ML estimates.

According to ML-r²SCAN+rVV10, PtBa2S (space group R-3m, No. 166) has an orientation-averaged linear expansion coefficient α(300 K) of 13.7 ppm/K. According to ML-r2SCAN, amorphous 47.4SrO·40.2MgO·9.3SiO2·3.1Sc2O3 (remark: a learned potential made the glass) has a predicted band gap including tail states of 3.42 eV. According to ML-r2SCAN, Zn2GeSnP4 (space group P21/m, No. 11) has an ε∞ of 11.0. At the ML-HSE06 level, BiSrBaCsO5 (space group P-1, No. 2) shows a predicted bandgap energy of 2.94 eV. At the ML-r²SCAN+U level, Co4AlLa2RbF18 (space group Pmmn, No. 59) shows an effective mass (holes) of 39 m0. According to ML-r²SCAN+D3, amorphous Ga17Ge46As37 (remark: a learned potential made the glass) has a predicted bandgap without tail states of 1.43 eV. According to ML-HSE06, amorphous Ta0.72Sr0.28O1.338N0.495 (remark: a learned potential made the glass) has a predicted band gap including tail states of 3.57 eV. At the ML-HSE06 level, C8H16N2O6S (space group C2/c, No. 15) shows a predicted bandgap energy of 6.02 eV. At the ML-r2SCAN level, amorphous SiO2 covered by Cr3Y (remark: a learned potential made the glass) shows a work of separation W_sep without relaxation of 2.51 J m-2. At the ML-r²SCAN+U level, Fe21O23 (space group P1, No. 1) (evaluated at temperature T = 300 K) shows a lattice contribution to thermal conductivity in the isotopically pure limit of 4.6 W/m-K. At the ML-HSEsol level, TiTh11Na24Se36 (space group Cm, No. 8) shows a predicted bandgap energy of 2.36 eV. At the ML model of the study of a defect (r²SCAN, against HSE06's band edges) level, the hydrogen interstitial in Bi3LuO6 (space group R-3, No. 148) (remark: further charges may be stable) shows a ΔEf of the defect at midgap under optimal growth conditions for its formation of 0.30 eV.